Surrogate-model predictions

zinc-blende ZnSe (F-43m), C on Se's site next to interstitial F
functional: surrogate HSE06
association energy (energy released on pairing) for n-type limit, E_F = E_c: -0.73 eV

4H-SiC (P6_3mc), nearest-neighbor N_Si–Bi_Si pair
functional: estimated HSE06
association energy (energy released on pairing) for n-type limit, E_F = E_c: 0.71 eV

InGaZnO4 (P2/m), nearest-neighbor V_Zn–Mn_Zn pair, alloy in an ordered configuration
functional: ML-estimated HSE06
association energy (energy released on pairing) for n-type limit, E_F = E_c: 0.09 eV

hexagonal La2O3, nearest-neighbor Mo_La–Cu_La pair
functional: ML-estimated HSE06
association energy (energy released on pairing) for (Cu_La–Mo_La)[+] formed from Cu_La[2-] + Mo_La[3+]: 1.33 eV

β-Si3N4, nearest-neighbor Sn_Si–Mg_Si pair
functional: ML-estimated HSE06
association energy (energy released on pairing) for neutral pair from neutral constituents: 0.33 eV

baddeleyite-type HfO2, nearest-neighbor P_O–Ca_Hf pair
functional: estimated HSE06
association energy (energy released on pairing) for Fermi level at the host's own trapped hole's level: 1.1 eV

monoclinic Ga2O3, nearest-neighbor N_i–Ag_Ga pair
functional: surrogate HSE06
association energy (energy released on pairing) for E_F = E_v + E_g/2: 1.61 eV

wurtzite GaN (P63mc), As on Ga's site next to Nb on Ga's site
functional: ML-predicted HSE06
association energy (energy released on pairing) for (As_Ga–Nb_Ga)[0] formed from As_Ga[0] + Nb_Ga[0]: 0.69 eV

sinoite (Si2N2O), nearest-neighbor V_Si–S_N pair
functional: estimated HSE06
association energy (energy released on pairing) for n-type limit, E_F = E_c: 1.35 eV

cubic Sc2O3 (Ia-3), Ge on Sc's site next to Ge on Sc's site
functional: ML-predicted HSE06
association energy (energy released on pairing) for (Ge_Sc–Ge_Sc)[2+] formed from Ge_Sc[+] + Ge_Sc[+]: 0.17 eV

α-Al2O3, nearest-neighbor Cu_i–Sn_Al pair
functional: estimated HSE06
association energy (energy released on pairing) for (Sn_Al–Cu_i)[4+] formed from Sn_Al[+] + Cu_i[3+]: -1.39 eV

rhombohedral perovskite LaAlO3, nearest-neighbor Sb_La–La_Al pair
functional: ML-HSE06
association energy (energy released on pairing) for neutral pair from neutral constituents: 0.52 eV

zinc-blende GaAs, nearest-neighbor Ti_Ga–As_Ga pair
functional: ML-HSE06
association energy (energy released on pairing) for (As_Ga–Ti_Ga)[2+] formed from As_Ga[+] + Ti_Ga[+]: -0.11 eV

wurtzite BeO, nearest-neighbor Fe_i–N_O pair
functional: surrogate HSE06
association energy (energy released on pairing) for (N_O–Fe_i)[-] formed from N_O[-] + Fe_i[0]: 0.5 eV

c-Si, complex of the vanadium interstitial and N on a lattice site
functional: ML-estimated HSE06
association energy (energy released on pairing) for E_F = E_v + E_g/2: 1.91 eV

zinc-blende ZnS, nearest-neighbor H_i–Ga_S pair
functional: ML-predicted HSE06
association energy (energy released on pairing) for (Ga_S–H_i)[+] formed from Ga_S[0] + H_i[+]: 0.77 eV

zinc-blende Si0.5Ge0.5, nearest-neighbor N_Si–C_Si pair, alloy in an ordered configuration
functional: estimated HSE06
association energy (energy released on pairing) for (C_Si–N_Si)[+] formed from C_Si[0] + N_Si[+]: 0.04 eV

3C-GaP, nearest-neighbor Re_Ga–Nb_Ga pair
functional: surrogate HSE06
association energy (energy released on pairing) for (Nb_Ga–Re_Ga)[+] formed from Nb_Ga[+] + Re_Ga[0]: 0.33 eV

monoclinic ZrO2 (P21/c), B on Zr's site next to Ti on Zr's site
functional: estimated HSE06
association energy (energy released on pairing) for Fermi level at the host's own trapped hole's level: 0.21 eV

rutile GeO2 (P42/mnm), B on Ge's site next to I on O's site
functional: estimated HSE06
association energy (energy released on pairing) for E_F = E_v + E_g/2: 1.7 eV

alpha-quartz SiO2, nearest-neighbor Sn_Si–P_O pair
functional: ML-HSE06
association energy (energy released on pairing) for E_F = E_v + E_g/2: 1.07 eV

ZrSiO4 (I4_1/amd), nearest-neighbor V_O–As_Zr pair
functional: ML-estimated HSE06
association energy (energy released on pairing) for neutral pair from neutral constituents: 1.84 eV

c-BN, nearest-neighbor Mn_i–Ta_B pair
functional: ML-estimated HSE06
association energy (energy released on pairing) for neutral pair from neutral constituents: 1.97 eV

2H-MoS2 (P6_3/mmc), nearest-neighbor La_Mo–F_S pair
functional: ML-estimated HSE06
association energy (energy released on pairing) for E_F = E_v + E_g/2: 1.39 eV

zircon-type HfSiO4, nearest-neighbor Ga_Hf–C_Hf pair
functional: ML-HSE06
association energy (energy released on pairing) for (C_Hf–Ga_Hf)[3-] formed from C_Hf[2-] + Ga_Hf[-]: -0.01 eV

c-In2O3, nearest-neighbor S_O–P_In pair
functional: ML-predicted HSE06
association energy (energy released on pairing) for neutral pair from neutral constituents: 1.14 eV

zinc-blende GaSb, nearest-neighbor H_i–F_Sb pair
functional: estimated HSE06
association energy (energy released on pairing) for (F_Sb–H_i)[+] formed from F_Sb[0] + H_i[+]: 1.61 eV

cassiterite (SnO2), nearest-neighbor La_Sn–C_O pair
functional: surrogate HSE06
association energy (energy released on pairing) for (C_O–La_Sn)[3+] formed from C_O[4+] + La_Sn[-]: 2.46 eV

ordered Hf0.5Zr0.5O2 (Pc), nearest-neighbor F_O–C_Zr pair, alloy in an ordered configuration
functional: ML-predicted HSE06
association energy (energy released on pairing) for E_F = E_v + E_g/2: 0.79 eV

diamond-cubic Ge (Fd-3m), nearest-neighbor F_i–Au_Ge pair
functional: estimated HSE06
association energy (energy released on pairing) for n-type limit, E_F = E_c: 0.08 eV

antiferrodistortive SrTiO3, nearest-neighbor Mg_Sr–Al_Sr pair
functional: ML-HSE06
association energy (energy released on pairing) for neutral pair from neutral constituents: -0.05 eV

CuAu-I ordered In0.5Ga0.5As (P-4m2), nearest-neighbor W_Ga–La_In pair, alloy in an ordered configuration
functional: surrogate HSE06
association energy (energy released on pairing) for p-type limit, E_F = E_v: 0.02 eV